A fitted model's guesses for real and hypothetical materials.

With an ML model of a dielectric-dependent hybrid + spin-orbit coupling, we obtain for a β-In₀.₅Al₁.₅O₃/β-Ga₀.₇₅Al₁.₂₅O₃ heterostructure (substrate: β-In₀.₅Ga₁.₅O₃(010)) (remark: this method failed a lab check) a barrier height for holes going from the first layer to the second layer of -0.2 eV.
With an ML model of a dielectric-dependent hybrid + spin-orbit coupling, we obtain for a Na₀.₅K₀.₅TaO₃/NaNbO₃ heterostructure (substrate: PbTiO₃(001)) (remark: this method failed a lab check) a barrier height for holes going from the first layer to the second layer of -0.1 eV.
Calculations on β-Al0.5In0.25Ga1.25O3/β-Al0.75Ga1.25O3 on β-Al0.75In0.25GaO3(−201) with an ML model of a dielectric-dependent hybrid + spin-orbit coupling (remark: this method failed a lab check) yield a barrier height for holes going from the first layer to the second layer of 0.3 eV.
Calculations on β-Al0.5Ga1.5O3/β-AlScO3 on β-Ga2O3(010) with an ML model of a dielectric-dependent hybrid + spin-orbit coupling (remark: this method failed a lab check) yield a barrier height for holes going from the first layer to the second layer of 0.0 eV.
With an ML model of a dielectric-dependent hybrid + spin-orbit coupling, we obtain for a Pb₀.₅Sr₀.₅SnO₃/Ba₀.₅Sr₀.₅Zr₀.₇₅Sn₀.₂₅O₃ heterostructure (substrate: PbHfO₃(001)) (remark: this method failed a lab check) a barrier height for holes going from the first layer to the second layer of 0.9 eV.
With an ML model of a dielectric-dependent hybrid + spin-orbit coupling, we obtain for a SrTi₀.₂₅Sn₀.₇₅O₃/KNbO₃ heterostructure (substrate: LaAl₀.₇₅Sc₀.₂₅O₃(001)) (remark: this method failed a lab check) a barrier height for holes going from the first layer to the second layer of -0.3 eV.
With an ML model of a dielectric-dependent hybrid + spin-orbit coupling, we obtain for a Bi₀.₅La₀.₅ScO₃/KNb₀.₂₅Ta₀.₇₅O₃ heterostructure (substrate: NaSbO₃(001)) (remark: this method failed a lab check) a barrier height for holes going from the first layer to the second layer of 1.3 eV.
Calculations on PbHfO3/BaHf0.5Sn0.5O3 on Ba0.5Pb0.5TiO3(001) with an ML model of a dielectric-dependent hybrid + spin-orbit coupling (remark: this method failed a lab check) yield a barrier height for holes going from the first layer to the second layer of 1.3 eV.
Calculations on a LaLu₀.₇₅Al₀.₂₅O₃/SrHfO₃ heterostructure (substrate: KTaO₃(001)) with an ML model of a dielectric-dependent hybrid + spin-orbit coupling (remark: this method failed a lab check) yield a barrier height for holes going from the first layer to the second layer of 1.0 eV.
With an ML model of a dielectric-dependent hybrid + spin-orbit coupling, we obtain for AgTaO3/SrZr0.75Hf0.25O3 on LaAl0.5Lu0.5O3(001) (remark: this method failed a lab check) a barrier height for holes going from the first layer to the second layer of 1.1 eV.
With an ML model of a dielectric-dependent hybrid + spin-orbit coupling, we obtain for a PbTiO₃/CaGe₀.₅Zr₀.₅O₃ heterostructure (substrate: SrTiO₃(001)) (remark: this method failed a lab check) a barrier height for holes going from the first layer to the second layer of 1.7 eV.
Calculations on a β-Al₀.₅In₀.₂₅Ga₁.₂₅O₃/β-In₀.₂₅Al₀.₇₅GaO₃ heterostructure (substrate: β-Al₀.₂₅Ga₁.₇₅O₃(010)) with an ML model of a dielectric-dependent hybrid + spin-orbit coupling (remark: this method failed a lab check) yield a barrier height for holes going from the first layer to the second layer of 0.1 eV.
With an ML model of a dielectric-dependent hybrid + spin-orbit coupling, we obtain for β-Al0.25In0.25Ga1.5O3/β-Al0.5Ga1.5O3 on β-In0.25Ga1.75O3(−201) (remark: this method failed a lab check) a barrier height for holes going from the first layer to the second layer of 0.1 eV.
With an ML model of a dielectric-dependent hybrid + spin-orbit coupling, we obtain for SrHf0.5Ti0.5O3/Sr0.5Pb0.5TiO3 on LaScO3(001) (remark: this method failed a lab check) a barrier height for holes going from the first layer to the second layer of -1.1 eV.
With an ML model of a dielectric-dependent hybrid + spin-orbit coupling, we obtain for LaAlO3/CaSn0.75Ge0.25O3 on Ba0.5Sr0.5Sn0.25Ge0.75O3(001) (remark: this method failed a lab check) a barrier height for holes going from the first layer to the second layer of 0.7 eV.
With an ML model of a dielectric-dependent hybrid + spin-orbit coupling, we obtain for a BaTiO₃/NaSbO₃ heterostructure (substrate: CaSnO₃(001)) (remark: this method failed a lab check) a barrier height for holes going from the first layer to the second layer of 1.0 eV.
Calculations on a KNb₀.₇₅Ta₀.₂₅O₃/LaSc₀.₅Ga₀.₅O₃ heterostructure (substrate: BaSnO₃(001)) with an ML model of a dielectric-dependent hybrid + spin-orbit coupling (remark: this method failed a lab check) yield a barrier height for holes going from the first layer to the second layer of 0.3 eV.
Calculations on a SrZrO₃/YIn₀.₂₅Sc₀.₇₅O₃ heterostructure (substrate: BaSnO₃(001)) with an ML model of a dielectric-dependent hybrid + spin-orbit coupling (remark: this method failed a lab check) yield a barrier height for holes going from the first layer to the second layer of -0.5 eV.
With an ML model of a dielectric-dependent hybrid + spin-orbit coupling, we obtain for an AgNbO₃/CaGe₀.₅Sn₀.₅O₃ heterostructure (substrate: CaTiO₃(001)) (remark: this method failed a lab check) a barrier height for holes going from the first layer to the second layer of 1.8 eV.
With an ML model of a dielectric-dependent hybrid + spin-orbit coupling, we obtain for a Ba₀.₅Sr₀.₅Hf₀.₂₅Sn₀.₇₅O₃/Bi₀.₅La₀.₅ScO₃ heterostructure (substrate: BaZrO₃(001)) (remark: this method failed a lab check) a barrier height for holes going from the first layer to the second layer of -1.1 eV.
With an ML model of a dielectric-dependent hybrid + spin-orbit coupling, we obtain for a Ca₀.₅Sr₀.₅SnO₃/Ba₀.₅Sr₀.₅Hf₀.₅Ge₀.₅O₃ heterostructure (substrate: Ba₀.₅Ca₀.₅Sn₀.₇₅Ti₀.₂₅O₃(001)) (remark: this method failed a lab check) a barrier height for holes going from the first layer to the second layer of -0.4 eV.
Calculations on a β-In₀.₅Al₁.₅O₃/β-AlGaO₃ heterostructure (substrate: β-Al₁.₅In₀.₂₅Ga₀.₂₅O₃(010)) with an ML model of a dielectric-dependent hybrid + spin-orbit coupling (remark: this method failed a lab check) yield a barrier height for holes going from the first layer to the second layer of -0.2 eV.
Calculations on a CaSnO₃/NaSb₀.₅Ta₀.₅O₃ heterostructure (substrate: SrTiO₃(001)) with an ML model of a dielectric-dependent hybrid + spin-orbit coupling (remark: this method failed a lab check) yield a barrier height for holes going from the first layer to the second layer of -0.1 eV.
Calculations on a Pb₀.₅Sr₀.₅TiO₃/BaTiO₃ heterostructure (substrate: SrTiO₃(001)) with an ML model of a dielectric-dependent hybrid + spin-orbit coupling (remark: this method failed a lab check) yield a barrier height for holes going from the first layer to the second layer of 0.9 eV.
With an ML model of a dielectric-dependent hybrid + spin-orbit coupling, we obtain for a SrSnO₃/BiYO₃ heterostructure (substrate: KTaO₃(001)) (remark: this method failed a lab check) a barrier height for holes going from the first layer to the second layer of -1.8 eV.
With an ML model of a dielectric-dependent hybrid + spin-orbit coupling, we obtain for Ba0.5Ca0.5HfO3/PbTi0.25Ge0.75O3 on YLuO3(001) (remark: this method failed a lab check) a barrier height for holes going from the first layer to the second layer of -1.3 eV.
With an ML model of a dielectric-dependent hybrid + spin-orbit coupling, we obtain for a KNb₀.₅Ta₀.₅O₃/Pb₀.₅Sr₀.₅TiO₃ heterostructure (substrate: CaTiO₃(001)) (remark: this method failed a lab check) a barrier height for holes going from the first layer to the second layer of -1.5 eV.
With an ML model of a dielectric-dependent hybrid + spin-orbit coupling, we obtain for a β-AlGa₀.₅In₀.₅O₃/β-Ga₁.₇₅In₀.₂₅O₃ heterostructure (substrate: β-In₀.₂₅Ga₁.₇₅O₃(2̄01)) (remark: this method failed a lab check) a barrier height for holes going from the first layer to the second layer of 0.0 eV.
Calculations on a KNb₀.₂₅Ta₀.₇₅O₃/PbSn₀.₇₅Zr₀.₂₅O₃ heterostructure (substrate: SrTiO₃(001)) with an ML model of a dielectric-dependent hybrid + spin-orbit coupling (remark: this method failed a lab check) yield a barrier height for holes going from the first layer to the second layer of -0.8 eV.
Calculations on a BaTiO₃/LaSc₀.₅Al₀.₅O₃ heterostructure (substrate: YScO₃(001)) with an ML model of a dielectric-dependent hybrid + spin-orbit coupling (remark: this method failed a lab check) yield a barrier height for holes going from the first layer to the second layer of 0.3 eV.
With an ML model of a dielectric-dependent hybrid + spin-orbit coupling, we obtain for a β-AlGaO₃/β-In₀.₅Al₁.₅O₃ heterostructure (substrate: β-AlLuO₃(010)) (remark: this method failed a lab check) a barrier height for holes going from the first layer to the second layer of 0.2 eV.
With an ML model of a dielectric-dependent hybrid + spin-orbit coupling, we obtain for a β-Ga₁.₅Al₀.₅O₃/β-In₀.₅Al₀.₅GaO₃ heterostructure (substrate: β-Al₀.₂₅In₀.₂₅Ga₁.₅O₃(010)) (remark: this method failed a lab check) a barrier height for holes going from the first layer to the second layer of -0.1 eV.